Co(0001) on AlF3(01−12) (rhombohedral trifluoride structure) by ML-r2SCAN+rVV10 (remark: this method failed a lab check) -> interfacial cleavage energy 0.4 J m⁻²
Mo(110)–YSi(010) (CrB type) interface by ML-r2SCAN+rVV10 (remark: this method failed a lab check) -> interfacial cleavage energy 2.8 J m⁻²